# Learned estimates of DFT results (not first-principles results)

1. Zn2HgMg2Te5 in C2, #5, (100) surface: ML-r2SCAN meta-GGA ionization potential (IP) 5.7 eV
2. Ba6TiO8 in P1, O vacancy: ML-r2SCAN with HSE06 band edges (remark: further charges may be stable) (0/+) charge transition level above the VBM 3.6 eV
3. amorphous As30Te47Se23: ML-r2SCAN+D3 (remark: a learned potential made the glass) predicted band gap E_g excluding band-tail states 1.1 eV
4. C10H6CaN4O4 in I41/amd, (102) surface: ML-r2SCAN+rVV10 surface energy per unit area 0.3 J/m^2
5. Cu2MgSiSe2S2 in C2: ML-HSE06 hybrid DFT electronic contribution to the dielectric constant 5.9
6. amorphous Al73Nb23Hf4 oxide: ML-r2SCAN with HSE06's shift (remark: a learned potential made the glass; this method failed a lab check) predicted E_g (Tauc) 4.4 eV
7. Na2RbBO3 in Pmmn, #59, sodium interstitial (Na(i)): ML-r2SCAN with HSE06 band edges (remark: further charges may be stable) (0/+) charge transition level above the VBM 4.7 eV
8. BaTiO3(11-20) (R3m)/InF3(10-14) (R-3c): ML-r2SCAN+rVV10 (remark: this method failed a lab check) ideal work of separation (W_sep) 2.0 J/m^2
9. Cr3Si/F-terminated diamond(110) stack: ML-r2SCAN meta-GGA γ_int -2.1 J/m^2
10. AuV6Si in Pm-3, #200, (100) surface: an ML model of the study of adsorption in HSE06 (starting from r2SCAN's structures) energy of oxygen adsorption with the Heyd–Scuseria–Ernzerhof (HSE06) functional -2.7 eV
11. Pt(111) on Ti-ended Ti2SnC(0001) (211 MAX structure): ML-r2SCAN+rVV10 (remark: this method failed a lab check) separation work 6.1 J/m^2
12. LuNbO4(110) (C2/c)/Pm(0001) (P63/mmc): ML-r2SCAN+rVV10 (remark: this method failed a lab check) ideal work of separation (W_sep) 2.1 J/m^2
13. TaMg2LaN4 in Pmn21, #31, tantalum vacancy (VTa): ML-DD-RSH-CAM (remark: further charges may be stable) (-/0) charge transition level above the VBM 3.0 eV
14. C14H17NO2 in P21, #4, (100) surface, from the bulk band edges: ML-r2SCAN+rVV10 ionization potential (IP) 5.3 eV
15. Sr2AsO3N in Pnma, O vacancy: ML-r2SCAN with HSE06 band edges (remark: further charges may be stable) (0/+) charge transition level above the VBM 1.4 eV
16. Au2RuLi in Fm-3m, #225: ML-r2SCAN meta-GGA predicted band-gap energy 0.0 eV
17. Tm3N2 in R-3m, #166, neutral nitrogen vacancy (VN), N-rich: ML-r2SCAN meta-GGA E_form 4.8 eV
18. BeGeAs2 in P41212, interstitial H: an ML model of the study of a defect (r2SCAN, against HSE06's band edges) (remark: further charges may be stable) ΔE_f of the defect at midgap under optimal growth conditions for its formation 1.8 eV
19. amorphous 45.7Y2O3–26.7Ta2O5–13.8SiO2–13.8SrO (mol%): an ML model of a learned potential density ρ 5.8 g/cm^3
20. Mn2Mo3O8 in P63mc: ML-r2SCAN+U static k value 14
21. V2In2C in P-3m1, neutral C vacancy, C-rich: ML-r2SCAN meta-GGA E_form 2.2 eV
22. RhLiF6 in P-1, #2, Li–Rh antisite pair, charge: 0: ML-r2SCAN meta-GGA defect formation energy E_form of a closely spaced antisite pair 2.8 eV
23. PbHfO3/SrZrO3 on Ba0.5Pb0.5SnO3(001): an ML model of a dielectric-dependent hybrid + spin-orbit coupling (remark: this method failed a lab check) conduction band lineup (SrZrO3 measured from PbHfO3) 1.3 eV
24. Al0.875Ga0.125N/In0.0625Al0.4375Ga0.5N heterostructure, coherently strained to (0001)-oriented GaN: ML-HSE06 + spin-orbit coupling (remark: this method failed a lab check) valence band lineup (Al0.875Ga0.125N measured from In0.0625Al0.4375Ga0.5N) -0.2 eV
25. amorphous Ti52La33Hf15 oxide: ML-r2SCAN meta-GGA (remark: a learned potential made the glass) DC dielectric constant 25
26. AuSc2Si in Amm2, #38: ML-r2SCAN meta-GGA enthalpy of formation -0.8 eV atom⁻¹
27. TlPr3TeO8 in P-1, #2: ML-HSE06, on the structure from r2SCAN+U electronic contribution to the dielectric constant 4.1
28. In0.0625Al0.1875Ga0.75N/Mg0.0625Zn0.9375O heterostructure, coherently strained to (0001)-oriented ZnO: ML-HSE06 + spin-orbit coupling (remark: this method failed a lab check) valence band lineup (In0.0625Al0.1875Ga0.75N measured from Mg0.0625Zn0.9375O) -0.1 eV
29. PtRhCo6 in Fm-3m, #225: ML-r2SCAN meta-GGA shear modulus G 96 GPa
30. Sc4C3(100) (I-43d)/CuAlO2(10-10) (P63/mmc): ML-r2SCAN+rVV10 (remark: this method failed a lab check) ideal work of separation (W_sep) 1.6 J/m^2
31. Pt(001) on B-ended TiB2(0001) (aluminium diboride structure): ML-r2SCAN+rVV10 (remark: this method failed a lab check) separation work 4.9 J/m^2
32. Al(111) on Sc2O3(110) (bixbyite structure): ML-r2SCAN+rVV10 (remark: this method failed a lab check) separation work 1.1 J/m^2